Machine-learning estimates, not calculations

beta-gallium sesquioxide, Mn_i-B_Ga complex / surrogate HSE06 hybrid DFT / binding energy (positive if they attract) (B_Ga(0) + Mn_i(+3) → B_Ga–Mn_i(+3)) 1.1 eV
GaN (gallium mononitride), Li_i-Be_i complex / ML-estimated HSE06 hybrid DFT / binding energy (positive if they attract) (between neutral defects) -0.13 eV
fluorite-type calcium difluoride (Fm-3m), platinum diffusing interstitially, charge state +2 / surrogate HSE06 hybrid DFT / migration barrier 2.14 eV
wurtzite ZnO (P63mc), Fe on Zn's site next to In on Zn's site / ML-predicted HSE06 hybrid DFT / binding energy (positive if they attract) (Fermi level at the valence band's top) -0.49 eV
HfZrO4 (hafnium zirconate) (Pc), H_i-Ti_Zr complex, atomically ordered alloy / ML-estimated HSE06 hybrid DFT (remark: shallow levels aren't counted) / transition level below conduction band (0/-2) 1.35 eV
orthorhombic yttrium(III) fluoride (Pnma), sulfur diffusing interstitially, charge state 0 / ML-estimated r2SCAN meta-GGA / migration barrier 0.55 eV
Si (elemental silicon), Cr_i-Sb_Si complex / ML-predicted HSE06 hybrid DFT (remark: shallow levels aren't counted) / transition level above valence band (+2/+1) 0.7 eV
monoclinic hafnium(IV) oxide (P21/c), H_i-Te_O complex / surrogate HSE06 hybrid DFT (remark: shallow levels aren't counted) / transition level above valence band (+3/+1) 1.81 eV